Surrogate-model predictions

1. ferroelectric orthorhombic hafnium oxide, complex formed by Al substituting for Hf and Sr substituting for Hf: ML-estimated HSE06 (remark: shallow levels aren't counted) (−1/−3) defect level above the top of the valence band 1.87 eV
2. 4H-SiC (P63mc), Ca on Si's site next to Lu on C's site: estimated HSE06 (remark: shallow levels aren't counted) (+3/+2) defect level above the top of the valence band 0.16 eV